Estimates for ideal, clean interfaces

compound	functional	work of separation (WoS) [J/m^2]
Pm-3m ThTe(110) on Im-3m K(100)	ML-predicted r2SCAN+rVV10	0.46
ScPt3 (100) on a HfW2 (100) substrate	ML-predicted r2SCAN+rVV10	5.55